Estimates, from a fitted model

Columns: ML-estimated compression modulus [gigapascals]; ML-estimated formation enthalpy [eV/atom]; ML-estimated highest phonon frequency [cm⁻¹]; ML-estimated Debye characteristic temperature [kelvin]
copper barium fluoride (Cu0.02Ba0.98F2) | 56 -4.12 278 281
rubidium praseodymium telluride (RbPrTe2) (space group #166) | 27 -1.61 138 171
HoO0.192S0.768 | 110 -2.43 357 271
Ag0.9Cd0.1 | 100 -0.02 164 213
calcium iridium platinum oxide (CaIr0.4Pt0.6O3) | 170 -1.87 674 378
lithium chromium cadmium sulfide (LiCrCd3S5) | 63 -0.89 378 257
iridium selenide (IrSe) | 160 -0.17 210 232
BaO7Si2Zr | 110 -3.42 1068 474
Sb2Si2Tb | 72 -0.47 372 287
Ni1.1Mg0.9GeO4 | 160 -2.12 788 610
Cl2Mn4O9 | 51 -1.59 879 374
H4Se4 | 9 -0.03 2155 164
Dy2O6S | 130 -3.04 1129 398
thulium orthoniobate | 180 -3.46 819 428
Er3F2Ge12K9O32 (space group #2) | 62 -2.39 920 365
CeGe12Os4 | 140 -0.25 305 340